crystal & symmetry & theory & bulk modulus K [GPa] \\
\hline
Co3La2NAs4 & P-4m2, #115 & ML-DFT (r2SCAN) & 120 \\
Ga3InBa3Ge2 & P4/mmm, #123 & ML-r2SCAN+rVV10 & 38.0 \\